Surrogate-model predictions

With ML-estimated r2SCAN+rVV10, we obtain for the cubic VRh3(111)/cubic Yb(111) interface a work of separation of 3.22 J/m². With ML-estimated r2SCAN+rVV10, we obtain for the cubic AlSb(110)/cubic CuCl(110) interface a work of separation of 0.53 J/m². Calculations on the tetragonal Ta2B(001)/monoclinic Sr2Ru3O10(10-1) interface with ML-estimated r2SCAN+rVV10 yield a work of separation of 5.97 J/m². Calculations on Fm-3m DyH2(111) on I41/amd Sn(100) with ML-estimated r2SCAN+rVV10 yield a work of separation of 1.39 J/m². With ML-estimated r2SCAN+rVV10, we obtain for Cmcm BaPd(010) on P212121 ZnO2H2(010) (remark: this method failed a lab check: work of separation) a work of separation of 1.47 J/m². With ML-estimated r2SCAN+rVV10, we obtain for the cubic KF(100)/cubic MnS(100) interface a work of separation of 0.7 J/m². Calculations on the cubic Ge(110)/cubic TiCoSb(100) interface with ML-estimated r2SCAN+rVV10 yield a work of separation of 2.13 J/m². Calculations on the tetragonal CuAl2(101)/tetragonal SrS2(100) interface with ML-estimated r2SCAN+rVV10 (remark: this method failed a lab check: work of separation) yield a work of separation of 1.79 J/m². With ML-estimated r2SCAN+rVV10, we obtain for Pm-3m TiRe(111) on P63/mcm Ti5Si3(0001) a work of separation of 5.83 J/m². Calculations on the cubic TaN(100)/monoclinic Li3TaO4(001) interface with ML-estimated r2SCAN+rVV10 (remark: this method failed a lab check: work of separation) yield a work of separation of 2.09 J/m². With ML-estimated r2SCAN+rVV10, we obtain for F-43m ThNiSn(110) on P42/mnm SnO2(100) a work of separation of 2.47 J/m². With ML-estimated r2SCAN+rVV10, we obtain for the orthorhombic Ba3P4(010)/orthorhombic Li2PdO2(001) interface a work of separation of 0.73 J/m².